Values estimated by a neural network (not first-principles results).

CdIn2SiAs4 [I-42m] by ML-r2SCAN+rVV10, quasi-harmonic to first order => direction-averaged linear expansion coefficient α_L(300 K) computed with the r2SCAN functional 5 ppm/K